amorphous Si87Ta10Ti3 oxynitride with 35% N was studied in ML-HSE06 (remark: a learned potential made the glass), where its estimated E<sub>gap</sub> (incl. tail states) equals 3.29 eV.
The (Li_Sr + Sr_Li) defect complex in BiSr<sub>3</sub>LiO<sub>6</sub> (C2/c) (charge: 0) was studied in ML-r²SCAN, where its site-exchange energy for two neighboring atoms equals 1.91 eV.
LuSi<sub>4</sub>Ge<sub>2</sub>(201) surface (P4<sub>2</sub>/mnm) was studied in ML-r²SCAN, where its E<sub>surf</sub> equals 0.94 J/m^2.
Fe<sub>2</sub>NbTaSb<sub>2</sub> (Pm) was studied in ML-r2SCANh, where its ΔE<sub>f</sub> equals -0.26 eV per atom.
Pd<sub>2</sub>RhCa<sub>3</sub>Li<sub>3</sub>(20-21) surface (P-62m) was studied in ML-r²SCAN, where its E<sub>surf</sub> equals 0.77 J/m^2.
Within ML-r²SCAN, SiO<sub>2</sub>/HfO<sub>2</sub> (amorphous, oxide dipole layer with Ge/Sr = 75/25) (remark: a learned potential made the glass; this method failed a lab check; the HfO2 is largely crystalline) is found to have a ΔV<sub>T</sub> of -0.407 V.
Li (110) on an Y<sub>3</sub>TaO<sub>7</sub> (110) substrate, fit 2 was studied in ML-r2SCAN+rVV10 (remark: this method failed a lab check), where its work per unit area to separate the interface into two free surfaces equals 1.32 J/m^2.
A neutral Co vacancy in Br5Co13 (P-6m2) (Co-rich) was studied in ML-r²SCAN, where its energy of formation equals 0.26 eV.